{"formula": "KInCl₂", "sg": "P4/mmm", "xc": "ML-r2SCAN+rVV10", "mh [m₀]": 0.3}
{"formula": "C₂₂H₄₀La₁₀O₈", "sg": "P1̄", "xc": "ML-r2SCAN+rVV10", "mh [m₀]": 5}
{"formula": "YTiSbO₆", "sg": "P1̄", "xc": "ML-DFT (r2SCAN)", "mh [m₀]": 6}
{"formula": "CsTaPS₆", "sg": "P2₁/c", "xc": "ML-r2SCAN+rVV10", "mh [m₀]": 6}
{"formula": "Na₂Li₂InRh₃S₈", "sg": "P1̄", "xc": "ML-DFT (r2SCAN)", "mh [m₀]": 2.2}
{"formula": "CaIn₂P₂O₇", "sg": "R32", "xc": "ML-DFT (r2SCAN)", "mh [m₀]": 2.1}
{"formula": "Ba3Ga3NbTi2O14", "sg": "P321", "xc": "ML-DFT (r2SCAN)", "mh [m₀]": 5}
{"formula": "BaGa₂As₂", "sg": "P2₁/c", "xc": "ML-DFT (r2SCAN)", "mh [m₀]": 0.8}
{"formula": "Rb₄BrClF₂", "sg": "P4/nmm", "xc": "ML-r2SCAN+rVV10", "mh [m₀]": 4}
{"formula": "Sr₄LaBiSb₂O₁₂", "sg": "P2₁", "xc": "an ML model of a calculation of effective masses (r2SCAN on HSE06's structure, without spin-orbit coupling)", "mean hole effective mass mh* [m₀]": 1.5}
{"formula": "CH₇F₅N₄Zr", "sg": "Pnma", "xc": "ML-r2SCAN+rVV10", "mh [m₀]": 6}
{"formula": "CsNaSnF6", "sg": "Pbcn", "xc": "ML-DFT (r2SCAN)", "mh [m₀]": 24}
{"formula": "KPb₃Cl₇", "sg": "C2/m", "xc": "ML-r2SCAN+rVV10", "mh [m₀]": 2.1}
{"formula": "Ba₃Zr₂VO₉", "sg": "C2/m", "xc": "ML-r2SCAN+U", "mh [m₀]": 6}
{"formula": "LiB3N", "sg": "P-3m1", "xc": "ML-DFT (r2SCAN)", "mh [m₀]": 0.6}
{"formula": "ZnAl10O16", "sg": "R3m", "xc": "ML-DFT (r2SCAN)", "mh [m₀]": 5}